These calculated values have been blurred a little, so none is exact

| Formula | Symmetry | System | Functional | Result |
|---|---|---|---|---|
| LiTaO3 | R3c | In interstitial [+3], rhombohedral | approximate r2SCAN | kinetic barrier to long-range diffusion (within the (0 0 1) plane) 3.81 eV |
| α-quartz SiO2 | - | Ga on the Si site next to substitutional Sn on the Si sublattice | approximate HSE06 | binding energy of the neutral pair 0.16 eV |
| SrTiO3 | I4/mcm | +2 state of Pd atom at an interstitial site, tetragonal | approximate r2SCAN | energy barrier for diffusion (excluding formation) (in all three dimensions) 3.13 eV |
| baddeleyite (ZrO2) | - | interstitial H atom next to Hf occupying one Zr site | approximate HSE06 | distance of the +1/-1 level below the conduction band 1.49 eV |